Surrogate-model predictions

Within estimated HSE, Nb on Ga's site next to Ni on Ga's site in zinc-blende GaAs in F-43m (remark: shallow levels aren't counted) is found to have an E(0/-) - E_VBM of 0.96 eV. B on Hf's site next to Ba on Hf's site in monoclinic HfO2 in P21/c was studied in ML-estimated HSE, where its binding energy (isolated defects minus complex) for B_Hf^0 + Ba_Hf^0 → (B_Hf-Ba_Hf)^0 equals 2.32 eV. Within ML-predicted r²SCAN, migration of the Cl interstitial in bixbyite Y2O3 in Ia-3 (-1 charge state) is found to have a migration barrier of 1.54 eV. Within ML-predicted r²SCAN, migration of the Cl interstitial in rhombohedral LaAlO3 in R-3c (+3 charge state) is found to have a migration barrier of 1.97 eV. Within surrogate HSE, the H_i–Ni_i complex in zinc-blende AlAs in F-43m is found to have a binding energy (isolated defects minus complex) for neutral pair from neutral constituents of 1.05 eV. Migration of the Ru interstitial in bixbyite In2O3 in Ia-3 (+1 charge state) was studied in ML-estimated HSE, where its migration barrier equals 1.2 eV. The Cr_i–Ni_i complex in 2H-WSe2 was studied in estimated HSE, where its binding energy (isolated defects minus complex) for Cr_i^- + Ni_i^0 → (Cr_i-Ni_i)^- equals 0.36 eV. The H_i–Ni_i complex in cubic diamond (C) was studied in ML-predicted HSE, where its binding energy (isolated defects minus complex) for H_i^0 + Ni_i^+ → (H_i-Ni_i)^+ equals 1.19 eV. Ca migration by the interstitial mechanism in WS2 in P63/mmc (bulk 2H, charge +2) was studied in ML-predicted r²SCAN, where its migration barrier equals 1.35 eV. Within estimated HSE, Ga on Se's site next to La on Zn's site in zinc-blende ZnSe in F-43m is found to have a binding energy (isolated defects minus complex) for neutral pair from neutral constituents of 2.02 eV. Within estimated HSE, Hf on Al's site next to interstitial Li in wurtzite AlN in P63mc (remark: shallow levels aren't counted) is found to have an E(0/-) - E_VBM of 5.23 eV. Within ML-HSE, the Lu_La–N_O complex in hexagonal La2O3 in P-3m1 (remark: shallow levels aren't counted) is found to have an E(2+/0) - E_VBM of 2.12 eV. Interstitial H next to interstitial Na in HfZrO4 in Pc (an ordered alloy) was studied in ML-estimated HSE, where its binding energy (isolated defects minus complex) for neutral pair from neutral constituents equals 2.99 eV. Within surrogate HSE, the Si_Ca–F_i complex in CaF2 in Fm-3m (remark: shallow levels aren't counted) is found to have an E(+/-) - E_VBM of 6.97 eV. Within estimated HSE, the P_C–Pt_Si complex in 3C-SiC in F-43m (remark: shallow levels aren't counted) is found to have an E(+/0) - E_VBM of 0.64 eV. P on Ge's site next to Ru on Ge's site in diamond-cubic Ge in Fd-3m was studied in ML-HSE, where its binding energy (isolated defects minus complex) for Fermi energy at mid-gap equals 0.19 eV.